{"compound": "monolayer MoSSe (Se side down) on TiN(110)", "method": "ML-r2SCAN+rVV10 with HSE06 band edges", "remark": "this method failed a lab check", "electron barrier [eV]": 0.46}
{"compound": "monolayer arsenene on Ru(10-10)", "method": "ML-r2SCAN+rVV10 with HSE06 band edges", "remark": "this method failed a lab check", "electron barrier [eV]": 0.96}
{"compound": "monolayer MoSSe (Se side down) on PdBi2", "method": "ML-r2SCAN+rVV10 with HSE06 band edges", "remark": "this method failed a lab check", "electron barrier [eV]": 0.51}
{"compound": "monolayer BiOI contacted by Tl(0001)", "method": "ML-r2SCAN+rVV10 with HSE06 band edges", "remark": "this method failed a lab check", "electron barrier [eV]": -0.57}
{"compound": "monolayer α-In₂Se₃ (octahedral In down) contacted by AuAl₂(111)", "method": "ML-r2SCAN+rVV10 with HSE06 band edges", "remark": "this method failed a lab check", "electron barrier [eV]": -0.44}
{"compound": "monolayer SnO contacted by Pt(111)", "method": "ML-r2SCAN+rVV10 with HSE06 band edges", "remark": "this method failed a lab check", "electron barrier [eV]": 1.79}
{"compound": "monolayer Sb2Te3 on Sn(101)", "method": "ML-r2SCAN+rVV10 with HSE06 band edges", "remark": "this method failed a lab check", "electron barrier [eV]": -0.15}
{"compound": "monolayer MoSi₂N₄ contacted by TiTe₂", "method": "ML-r2SCAN+rVV10 with HSE06 band edges", "remark": "this method failed a lab check", "electron barrier [eV]": 1.36}
{"compound": "monolayer SnS₂ contacted by In(001)", "method": "ML-r2SCAN+rVV10 with HSE06 band edges", "remark": "this method failed a lab check", "electron barrier [eV]": 0.20}
{"compound": "monolayer PbI₂ contacted by Co(0001)", "method": "ML-r2SCAN+rVV10 with HSE06 band edges", "remark": "this method failed a lab check", "electron barrier [eV]": -0.04}
{"compound": "monolayer PdS2 on Pt(111)", "method": "ML-r2SCAN+rVV10 with HSE06 band edges", "remark": "this method failed a lab check", "electron barrier [eV]": 0.79}
{"compound": "monolayer SnS contacted by In(101)", "method": "ML-r2SCAN+rVV10 with HSE06 band edges", "remark": "this method failed a lab check", "electron barrier [eV]": 0.76}
{"compound": "monolayer GaSe on TiN(100)", "method": "ML-r2SCAN+rVV10 with HSE06 band edges", "remark": "this method failed a lab check", "electron barrier [eV]": 0.26}
{"compound": "monolayer WSSe (S side down) contacted by Ta(111)", "method": "ML-r2SCAN+rVV10 with HSE06 band edges", "remark": "this method failed a lab check", "electron barrier [eV]": 0.69}
{"compound": "monolayer SnS contacted by Rh(110)", "method": "ML-r2SCAN+rVV10 with HSE06 band edges", "remark": "this method failed a lab check", "electron barrier [eV]": 0.74}
{"compound": "monolayer PdSe2 on NbC(100)", "method": "ML-r2SCAN+rVV10 with HSE06 band edges", "remark": "this method failed a lab check", "electron barrier [eV]": 0.72}